Estimates from a network trained on simulations for real and hypothetical materials.

According to ML-r2SCAN+rVV10, MgO (100) on top of BaMg2Sb2 (0001), coincidence cell 2 (remark: this method failed a lab check) has a work of separation of 0.63 J/m².
At the ML-r2SCAN meta-GGA level, Ag3Pd2La2 [C2/m] shows a shear modulus of 23.7 GPa.
According to ML-r2SCAN+D3, amorphous As70S30 (remark: a learned potential made the glass) has a formation energy of 0.04 eV/atom.
At the ML-r2SCAN, quasi-harmonic to first order level, LaIrP [I41md] shows a mean linear thermal expansion at 300 K by r2SCAN of 8.3 10⁻⁶/K.